compound; symmetry; theory; Abbe no.
Cs₂VBr₅; P4/mmm, #123; ML-r2SCAN+U+rVV10 shifted to the HSE06 gap; 19.8
Na6ZnS4; P63mc; ML-r2SCAN shifted to the HSE06 gap; 15.3
Na₂CdPt₂O₆; C2/m, #12; ML-r2SCAN shifted to the HSE06 gap; 17.0
Rb₂PbHgF₆; Fm3̄m, #225; ML-r2SCAN shifted to the HSE06 gap; 21.9
Bi₅H₈N₄O₆; P1̄, #2; ML-r2SCAN+rVV10 shifted to the HSE06 gap; 14.1
Be₄V₂O₉; P3̄c1, #165; ML-r2SCAN shifted to the HSE06 gap; 10.3
Cs2CeYSe4; P2/m; ML-r2SCAN+rVV10 shifted to the HSE06 gap; 21.8
C₁₀H₁₃ClN₂O₃Te; P2₁, #4; ML-r2SCAN+rVV10 shifted to the HSE06 gap; 15.6
NpAsO₄; P2₁/c, #14; ML-r2SCAN shifted to the HSE06 gap; 33.2
Cd₂GdBiO₆; Aea2, #41; ML-r2SCAN shifted to the HSE06 gap; 12.3
Ba3CeMn2O9; P-3m1; ML-r2SCAN shifted to the HSE06 gap; 10.6
C₆H₈Cl₂F₃N₃; Cmcm, #63; ML-r2SCAN+rVV10 shifted to the HSE06 gap; 24.6
BaSr₂PbF₈; R3̄m, #166; ML-r2SCAN shifted to the HSE06 gap; 57.0
C24H20BrNO3; P1; ML-r2SCAN+rVV10 shifted to the HSE06 gap; 19.3
MnSnO₄; Cccm, #66; ML-r2SCAN+U shifted to the HSE06 gap; 14.3
ScCl3·6H2O; P21/c; ML-r2SCAN shifted to the HSE06 gap; 52.3
SrFe(SO₄)₂; P1̄, #2; ML-r2SCAN+U shifted to the HSE06 gap; 66
Ag₃La₂HoS₆; C2/m, #12; ML-r2SCAN shifted to the HSE06 gap; 11.2
CsClF₆; R3̄, #148; ML-r2SCAN shifted to the HSE06 gap; 19.2
BaSc₂V₂O₆; Fd3̄m, #227; ML-r2SCAN shifted to the HSE06 gap; 10.0
zirconium(IV) pyrophosphate; P2₁/c, #14; ML-r2SCAN shifted to the HSE06 gap; 53.3
Ra₂BiV₂O₇(AsO₄); P2₁/c, #14; ML-r2SCAN shifted to the HSE06 gap; 27.4
Cs₅NpO₆; C2/m, #12; ML-r2SCAN shifted to the HSE06 gap; 24.9
lithium nitridovanadate; P622, #177; ML-r2SCAN shifted to the HSE06 gap; 13.2